ML estimates for known or invented materials.

Calculations on Co₀.₄₇Y₀.₄₁B₀.₁₂ metallic glass with ML-r2SCAN (remark: a learned potential made the glass) yield a mass density (ρ) of 5.85 g/cm^3.
Calculations on Cu₃Au(111) deposited on BaWO₄(001) with ML-r2SCAN+rVV10 with HSE06 band edges yield a Schottky barrier Φn of 2.30 eV.
Calculations on Ba3Ca2Al2S8 (space group P212121) with ML-r2SCAN+rVV10 yield an electron effective mass of 0.94 mₑ.
Calculations on BiAcP₂ (space group I4̄2d, #122) with ML-HSEsol yield a formation energy from the elements of -0.71 eV/atom.
With ML-HSE06, we obtain for BaVF₅ (space group C2/c, #15) a predicted Eg of 3.74 eV.
With ML-r2SCAN, we obtain for CaRhCu₂ (space group R3̄m, #166) a predicted Eg of 0.00 eV.
Calculations on CsTiBO₄ (space group F4̄3m, #216) with ML-r2SCAN (remark: without LO-TO splitting) yield a highest-frequency Γ mode without LO–TO splitting of 1044 cm^-1.
Calculations on the (123̄2) face of Cs₁₂Au₆O (space group R3̄, #148) with ML-r2SCAN+rVV10 yield a work function of 1.84 eV.
Calculations on Cu3Au(111) on LiF(110) (rock salt structure) with ML-r2SCAN+rVV10 (remark: this method failed a lab check) yield a reversible work per unit area to separate the interface into two free surfaces of 0.54 J m⁻².
Calculations on CoTi₂O₅ (space group P1, #1) with ML-r2SCAN, with HSE06's ε∞ yield a static εr of 24.6.
With ML-r2SCAN+rVV10, we obtain for Ag3SbSe3 (space group P21/c) an electron effective mass of 0.53 mₑ.
Calculations on Pnnm InS(100) on Fm-3m AgCl(100) with ML-r2SCAN+rVV10 with HSE06 band edges yield a valence band offset Ev(InS) − Ev(AgCl) of -0.89 eV.
Calculations on the 3C-SiC(110)/CoSi interface with ML-r2SCAN yield an interface energy of 2.64 J m⁻².
With ML-r2SCAN, we obtain for the (101̄1) face of IrGe (space group P6̄2m, #189) a work function of 4.89 eV.
With ML-r2SCAN, we obtain for the (001) surface of Sm2Rh2Cu (space group Immm) a specific surface energy of 1.26 J m⁻².
Calculations on the interface of AlAs₁₋ₓPₓ (x = 0.1875) with ZnSe₁₋ₓTeₓ (x = 0.25) on GaAs₀.₈₇₅P₀.₁₂₅(001) with ML-HSE06+SOC (remark: this method failed a lab check) yield a valence band offset Ev(AlAs₀.₈₁₂₅P₀.₁₈₇₅) − Ev(ZnSe₀.₇₅Te₀.₂₅) of -0.13 eV.
Calculations on the amorphous ZrO₂/crystalline ScAlN₂ interface with ML-r2SCAN (remark: a learned potential made the glass; this method failed a lab check) yield an EWF of 3.68 eV.
With ML-r2SCAN+rVV10, we obtain for Sr₃Ge₁₀As₉P₅₁ (space group Pnma, #62) a predicted Eg of 0.98 eV.
With ML-r2SCAN+rVV10 with HSE06 band edges, we obtain for RuAl(110) deposited on V₂O₅(001) a Schottky barrier Φn of 0.41 eV.
With ML-r2SCAN+rVV10, we obtain for a-W₀.₃₃As₀.₃₃Se₀.₃₄ (remark: a learned potential made the glass) an elastic modulus (E) of 59 GPa.
With ML-r2SCAN+rVV10, we obtain for bilayer FeIn2S4 (remark: this method failed a lab check) an energy per unit area required to separate the layers of 0.318 J m⁻².
Calculations on amorphous Se77La23 oxynitride with 10% N with ML-r2SCAN (remark: a learned potential made the glass) yield a predicted E_gap (incl. tail states) of 2.88 eV.
With ML-r2SCAN+rVV10 with HSE06 band edges, we obtain for a ZrAl₃(001) contact to TlInTe₂(100) (remark: this method failed a lab check) a Schottky barrier Φn of 0.12 eV.
With ML-r2SCAN+rVV10 with HSE06 band edges, we obtain for the Ca₃SiO(001)/Bi₂Sn₂O₇(110) heterojunction a valence band offset Ev(Ca₃SiO) − Ev(Bi₂Sn₂O₇) of 3.34 eV.
With ML-r2SCAN, we obtain for the (010) face of LiCuGa₂S₄ (space group Pmn2₁, #31) a specific surface energy of 0.37 J m⁻².
Calculations on a Pd(100) contact to Cu₂ZnGeTe₄(100) with ML-r2SCAN+rVV10 with HSE06 band edges (remark: this method failed a lab check) yield a Schottky barrier Φn of 0.38 eV.
Calculations on amorphous Ta48Ti42Ni10 oxide with ML-r2SCAN+rVV10 (remark: a learned potential made the glass) yield a per-atom formation energy of -3.05 eV/atom.
With ML-HSE06, we obtain for BaHf2SnSb2S11 (space group P21/m) a predicted Eg of 1.44 eV.
Calculations on the interface of Ge with Si₁₋ₓGeₓ (x = 0.21875) on Ge(001) with ML-HSE06+SOC (remark: this method failed a lab check) yield a valence band offset Ev(Ge) − Ev(Si₀.₇₈₁₂₅Ge₀.₂₁₈₇₅) of 0.42 eV.
With ML-r2SCAN+rVV10, we obtain for the (100) face of Ba₅P₉ (space group Fdd2, #43) a specific surface energy of 0.63 J m⁻².
With ML-HSE06, we obtain for Li₂TiGeS₄ (space group P2/m, #10) a predicted Eg of 0.30 eV.
With ML-r2SCAN+rVV10, we obtain for Sr3CdGa8S16 (space group P2/m) a compression modulus of 45.7 GPa.